1. Mg3Pt8Ge in No. 160: ML-r2SCAN predicted band gap 0.00 eV
2. In0.5625Al0.4375As0.3125Sb0.6875/Al0.4375Ga0.5625Sb on Al0.0625Ga0.9375Sb(001): ML-HSE06+SOC (remark: this method failed a lab check) hole barrier from the first layer into the second -0.07 eV
3. MgAu5In4 in No. 1: ML-r2SCAN predicted band gap 0.00 eV
4. Ti solute in Co at 800 K: ML-r2SCAN free energy of segregation to grain boundaries -0.35 eV
5. Fe6Co9IrPt11Rh9 in No. 47: ML-r2SCAN plasma frequency 4.34 eV
6. YB3O6 in C2/c, (110) surface: ML-r2SCAN surface energy 0.66 J/m2
7. Al2O3-La2O3-SiO2 glass (33.6 mol% La2O3 and 18.2 mol% SiO2, balance Al2O3): ML-r2SCAN+rVV10 (remark: a learned potential made the glass) Young's modulus 95 GPa
8. Sc3NbCu8 in No. 1: ML-r2SCAN predicted band gap 0.00 eV